Estimated by a model fitted to DFT

film of Zr₅Si₃ (0001) [P6₃/mcm] on TeO₂ (100) [P4₁2₁2] by ML-r²SCAN+rVV10 (remark: this method failed a lab check: work of separation) → ideal work of separation 4.1 J/m²
Pm-3m ScAl3(110) on R-3m KDyS2(10-14) by ML-r²SCAN+rVV10 (remark: this method failed a lab check: work of separation) → ideal work of separation 1 J/m²
film of Ni₃Si (110) [Pm3̄m] on RuSi (110) [P2₁3] by ML-r²SCAN+rVV10 (remark: this method failed a lab check: work of separation) → ideal work of separation 5 J/m²
film of IrSi (010) [Pnma] on InGaO₃ (112̄0) [P6₃/mmc] by ML-r²SCAN+rVV10 (remark: this method failed a lab check: work of separation) → ideal work of separation 2.5 J/m²
film of NbC (100) [Fm3̄m] on LaAlO₃ (110) [Pm3̄m] by ML-r²SCAN+rVV10 (remark: this method failed a lab check: work of separation) → ideal work of separation 1.3 J/m²
film of Pd₄Se (100) [P4̄2₁c] on BiO₂ (100) [C2/c] by ML-r²SCAN+rVV10 (remark: this method failed a lab check: work of separation) → ideal work of separation 1.7 J/m²
film of ScAlO₃ (100) [Pnma] on Rb₂PbCl₆ (110) [Fm3̄m] by ML-r²SCAN+rVV10 → ideal work of separation 0.4 J/m²
film of MgTe (112̄0) [P6₃mc] on Cs₂S₃ (010) [Cmc2₁] by ML-r²SCAN+rVV10 → ideal work of separation 0.4 J/m²
film of ThGe (100) [Fm3̄m] on ScRh₃ (100) [Pm3̄m] by ML-r²SCAN+rVV10 → ideal work of separation 4 J/m²
film of NbRh₃ (110) [Pm3̄m] on GaAs (110) [F4̄3m] by ML-r²SCAN+rVV10 (remark: this method failed a lab check: work of separation) → ideal work of separation 3.2 J/m²
film of Pd₁₆S₇ (110) [I4̄3m] on RbCaF₃ (110) [Pm3̄m] by ML-r²SCAN+rVV10 (remark: this method failed a lab check: work of separation) → ideal work of separation 0.8 J/m²
film of SrAgP (101̄2) [P6₃/mmc] on SrAl₄O₇ (100) [C2/c] by ML-r²SCAN+rVV10 → ideal work of separation 1 J/m²